Predictions of a model fitted to DFT for possibly hypothetical materials (not calculations)

Li3GaF6 (space group C2/c) was studied in ML-HSE06 hybrid DFT, where its predicted Eg (direct) equals 9.21 eV.